compound; space group; theory; remark; result
Y2Zn2Te; R-3m; ML-r²SCAN; -; plasma energy 3.13 eV
PdCu on CdS(000-1); -; ML-r²SCAN; -; interfacial energy 0.67 J/m²
In0.1875Al0.1875Ga0.625As/Ge heterojunction on InP(001); -; ML-HSE06 + SOC; this method failed a lab check; valence band offset E_v(In0.1875Al0.1875Ga0.625As) − E_v(Ge) -0.65 eV
La4BiSeS2; P2/m; ML-r²SCAN+rVV10; -; estimated electronic band gap 0.00 eV